Machine-learning estimates (not calculations).

We ran ML-r²SCAN+rVV10 with HSE06 band edges on the CaTiO3(001)/Ge(110) interface and found that its conduction offset (film less substrate) is -0.75 eV. When the SmSI(0001)/GaP(110) interface, fit 2 is calculated with ML-r²SCAN+rVV10 with HSE06 band edges (remark: 4f levels left out), the conduction offset (film less substrate) is -0.08 eV.